# Learned estimates of DFT results for known or invented materials

ML-r2SCAN+rVV10 with HSE06 band edges predicts that a Te monovacancy in Al₂Te₇ [P2₁/c] (under the most favorable growth conditions for the defect) (remark: further charges may be stable) has a formation energy with Fermi level in mid gap of 0.84 eV.

ML-r2SCAN+rVV10 predicts that Ag(111) bonded to β-YF3-structured YF₃(010) (remark: this method failed a lab check) has a work of separation of 0.37 J/m².

ML-r2SCAN with HSE06 band edges gives a ScIn₃/Si(110) Schottky contact, with B segregated at the interface (remark: this method failed a lab check) an electron barrier of 0.51 eV.

ML-DFT-HSE06 predicts that HKMnTe [Pna2₁] has a formation energy of -0.64 eV/atom.

ML-r2SCAN+rVV10 with HSE06 band edges gives R-3m NaYS2(10-11) on R3m Sb2TeSe2(0001) a valence offset (film less substrate) of -0.92 eV.

ML-r2SCAN+rVV10 gives the cubic HfN(100)/orthorhombic SrZrO₃(001) interface (remark: this method failed a lab check) a work of separation of 2.02 J/m².

ML-r2SCAN+D3 predicts that amorphous Ge₃₃Se₆₄Si₃ (remark: a learned potential made the glass) has a predicted gap without tail states of 1.63 eV.

ML-HSE06 with spin–orbit coupling predicts that the junction between InAs₁₋ₓSbₓ (x = 0.5) and Al₀.₈₁₂₅Ga₀.₁₈₇₅As₀.₁₂₅Sb₀.₈₇₅, pseudomorphic on In₀.₈₁₂₅Ga₀.₁₈₇₅Sb(001) (remark: this method failed a lab check) has a hole barrier from the first layer into the second of 0.01 eV.

ML-r2SCAN+rVV10 predicts that Rb2LiBeBr5 [Cmcm] has a formation energy of -1.70 eV/atom.

ML-DFT-HSE06 gives amorphous Al50Ge50 oxynitride with 34% N (remark: a learned potential made the glass) a predicted gap with tail states of 3.73 eV.

ML-DFT-r2SCAN predicts that the Fe_Si + Si_Fe antisite pair in Fe₃Si₂ [R3̄m] (charge: 0) has an energy to exchange two nearby atoms of 2.07 eV.

ML-DFT-r2SCAN gives an ErPt₂/ZnO(0001̄) Schottky contact an interface energy of -1.92 J/m².

ML-DFT-r2SCAN gives a TiZn₃/SiGe(110) Schottky contact an interface energy of 0.61 J/m².

ML-DFT-r2SCAN gives Ir₂NbTe₆ [C2/m] a shear modulus of 35.1 GPa.

ML-DFT-r2SCAN gives a BiGa₇Ni₈O₁₆(101) slab [C2/m] an ionization energy of 4.15 eV.

an ML model of the study of adsorption in HSE06 (starting from r2SCAN's structures) gives a Co₁₅Ni₂Sn(112) slab [P4/mmm] an adsorption energy of CO by HSE06 of -1.79 eV.

ML-HSE06 on a learned potential's paths gives Ba vacancy hopping in ordered Ba₀.₅Sr₁.₅YAlSe₅ [P1̄] (ion charge: 1, path: the easiest) a migration barrier of 1.34 eV.

ML-HSE06 with spin–orbit coupling predicts that the junction between GaAs and Al₀.₈₁₂₅Ga₀.₁₈₇₅As₀.₇₅P₀.₂₅, pseudomorphic on GaAs(001) (remark: this method failed a lab check) has a hole barrier from the first layer into the second of 0.56 eV.

ML-r2SCAN+rVV10 predicts that 1L WSi₂N₄ supported on In(001) has a unrelaxed work of separation of 0.31 J/m².

ML-r2SCAN+U gives Fe₃O₁₃P₃Ra [P2₁/m] a mean electron effective mass of 7.4 m_e.

ML-DFT-r2SCAN gives K2SnGe2O6(OH)2 [Pmm2] a mean electron effective mass of 0.43 m_e.

ML-DFT-r2SCAN predicts that Cu₂HfO [Cmmm] has a predicted band gap of 0.00 eV.

ML-r2SCAN+rVV10 with HSE06 band edges gives tetragonal MgF₂(100) on a rhombohedral Ba₂PCl(101̄4) substrate a valence offset (film less substrate) of -6.33 eV.

ML-DFT-r2SCAN gives Ba₅Mg₃ [P4/mmm] a plasma frequency of 2.57 eV.

ML-DFT-r2SCAN gives a Ga₂La₁₃(112) slab [P4̄m2] a surface energy of 0.78 J/m2.

ML-r2SCAN+rVV10 predicts that a dilute Ag solute in Bi [R-3m] has a heat of solution from its element of 1.09 eV.

ML-DFT-r2SCAN gives amorphous Ti52N21Cu22Zr5 (remark: a learned potential made the glass) a density of 5.71 g/cm³.

ML-DFT-HSE06 predicts that N at the Se position in ordered ZnTe₀.₅Se₀.₅ [P4̄m2] (remark: further charges may be stable) has a transition level above valence band (0/-1) of 0.04 eV.

ML-DFT-r2SCAN gives amorphous HfO₂ with a Mo₃Pt metal gate (remark: a learned potential made the glass; this method failed a lab check) an effective work function of 4.03 eV.

ML-DFT-r2SCAN predicts that the Pd host with Au solute at T = 900 K has a free energy of segregation to grain boundaries of -0.14 eV.

ML-DFT-r2SCAN gives AsBiGdO₁₈V₅ [C2] a mean electron effective mass of 5.0 m_e.

ML-DFT-r2SCAN predicts that Cr₄Rh₃Si [Cm] has a formation energy of -0.24 eV/atom.